Estimates, from a fitted model

Columns: ML-estimated mean atomic volume [Å³]; ML-estimated enthalpy of formation from the elements [eV/at.]; ML-estimated Young's modulus [GPa]
FeCa$_2$BrO$_3$, 15.35 -2.59 93
MnC4O6, 13.18 -1.25 41.8
Ni$_3$K$_4$F$_{12}$, 13.71 -2.53 73
AlMo$_{3.84}$C$_{0.16}$S$_8$, 17.61 -0.98 132
BiFe$_4$Cu$_3$O$_{12}$, 10.04 -1.30 222
Cs3V5H8Ir4O24, 13.33 -1.65 58
Hf0.06Zr1.94SnC, 17.64 -0.89 199
Mo$_3$ZrC$_4$, 10.91 -0.38 421
TiSn2, 20.8 -0.34 138
Eu$_4$Si$_2$N$_4$F$_5$, 14.51 -2.73 117
LiH8Zr3O3N5, 9.34 -1.29 91
CdSn$_2$K$_5$F$_{15}$, 15.59 -2.88 39.0
ZnSrH$_4$O$_4$, 10.36 -1.67 58
SnH$_{12}$PtN$_4$F$_6$, 9.11 -1.02 34.9
Al4SnS7, 22.7 -1.18 48.1
K$_2$Fe$_2$H$_8$C$_4$F$_2$O$_{13}$, 11.05 -1.47 43.1
Yb2Mo3Os4Ge5, 16.34 -0.34 192
NbAlCo, 14.33 -0.43 222
Ti$_{0.72}$Nb$_{0.28}$, 17.65 -0.02 67
AgH$_4$CON$_2$Cl, 11.68 -0.44 18.9
Ni$_2$TaBO$_6$, 9.69 -2.25 239
Ru$_2$Zr$_3$Nd$_6$C$_8$O$_{23}$, 13.94 -2.49 103
Mg$_{13}$Rb, 26.1 0.01 45.7
Tb2Fe7Ge2C3, 12.63 -0.30 198
RbPH4S2N2, 15.77 -0.58 20.1
NbK$_2$PO$_6$, 15.12 -2.68 71
Bi$_2$Na$_6$C$_4$TeO$_{16}$, 13.25 -1.67 54
F$_7$NaPS$_6$, 18.37 -1.54 15.7
Sn$_{13}$Co$_4$, 21.2 -0.10 114
V$_5$Eu, 17.47 0.07 87
GaPbLiF$_6$, 12.99 -2.77 63
InPrBa$_3$Se$_6$, 30.2 -1.93 57